1L PbI2/Mg(10-10) interface by ML-r2SCAN+rVV10 with HSE06 band edges (remark: this method failed a lab check) -> electron Schottky barrier -0.40 eV
InMn2SrGe(105) [I4mm, No. 107] by ML-r²SCAN -> surface energy σ 0.95 J m⁻²
amorphous Si59Ta41 oxide by ML-r2SCAN+rVV10 (remark: a learned potential made the glass) -> energy of formation ΔE_f -2.97 eV per atom
InRh2Te [P2_1/c, No. 14] by ML-r²SCAN -> ρ(300 K) 46.5 μΩ cm
Fd-3m LiGa(110) contact on Fd-3m La2Zr2O7(110) by ML-r2SCAN+rVV10 with HSE06 band edges (remark: this method failed a lab check) -> electron Schottky barrier 1.71 eV
Co5Y2Ge4 [Fmmm, No. 69] by ML-r²SCAN -> Drude plasma energy ħΩ_p 2.44 eV
lead(II) selenite [P2_1/c, No. 14] by ML-r2SCANh -> enthalpy of formation -1.08 eV per atom
BaSnO3/LaScO3 heterostructure, strained to SrZrO3 (001) by an ML model of a dielectric-dependent hybrid + SOC (remark: this method failed a lab check) -> valence band offset of BaSnO3 with respect to LaScO3 -0.51 eV
Mg3Sb2Se(11-21) [P-6m2, No. 187] by ML-r2SCAN+rVV10 -> WF 4.33 eV
dizinc pyrophosphate [C2/m, No. 12], Gd atom occupying a Zn lattice site (GdZn) by ML-r2SCAN with HSE06 band edges (remark: further charges may be stable; 4f levels left out) -> E(+/0) - E_VBM 5.57 eV
AgGa6CrZrS13(221) [Cm, No. 8] by ML-r²SCAN -> surface energy σ 0.46 J m⁻²
RbK2P [P6_3/mmc, No. 194] by ML-r²SCAN -> enthalpy of formation -0.34 eV per atom
amorphous Si–Al–Sc–O–N (24.7 at.% Si, 11 at.% Al, 3.5 at.% Sc, 40.1 at.% O and 20.7 at.% N) by ML-r²SCAN (remark: a learned potential made the glass) -> per-atom formation energy -2.33 eV per atom
MgGa3GeP5 [I-42d], at 300 K by ML-r2SCAN+rVV10 -> lattice thermal conductivity κ_pure of isotopically pure material 39 W m-1 K-1
Cd2AgSbO4 [I-4, No. 82] by ML-r²SCAN -> rigidity modulus 9.8 GPa
Ga2MgDy6(10-10) [R-3m, No. 166] by ML-r²SCAN -> WF 3.24 eV